* Th2AlC in R-3m: ML-DFT-r2SCAN luminous transmittance T_lum for a 10 nm thin film 26.8 %
* As4Co6Hf19In3Sb3 in P3m1, No. 156: ML-DFT-r2SCAN luminous transmittance T_lum for a 10 nm thin film 24.3 %
* AlFeZr2 in P4/mmm, No. 123: ML-DFT-r2SCAN luminous transmittance T_lum for a 10 nm thin film 18.6 %
* ordered Hf0.75Zr0.25Bi in Pmmn, No. 59: ML-r2SCAN+rVV10 luminous transmittance T_lum for a 10 nm thin film 23.9 %
* Ru4U2Y3 in C2/m, No. 12: ML-DFT-r2SCAN luminous transmittance T_lum for a 10 nm thin film 18.1 %
* La6Y10Sc6Zn45Rh6 in Cmmm: ML-DFT-r2SCAN luminous transmittance T_lum for a 10 nm thin film 27.7 %
* Al2Ga3Zr in P6/mmm, No. 191: ML-DFT-r2SCAN luminous transmittance T_lum for a 10 nm thin film 13.5 %
* Br6LiV2 in C2/m, No. 12: ML-r2SCAN+U+rVV10 luminous transmittance T_lum for a 10 nm thin film 97 %
* Ag3AuMn6Ni3Tm2 in R-3m, No. 166: ML-DFT-r2SCAN luminous transmittance T_lum for a 10 nm thin film 27.6 %
* Y3Fe4Rh2Si6 in Pmm2: ML-DFT-r2SCAN luminous transmittance T_lum for a 10 nm thin film 28.9 %
* HfNi4Ga in F-43m: ML-DFT-r2SCAN luminous transmittance T_lum for a 10 nm thin film 23.0 %
* AgAu3GaIn3Ni8 in P4/mmm, No. 123: ML-DFT-r2SCAN luminous transmittance T_lum for a 10 nm thin film 32.2 %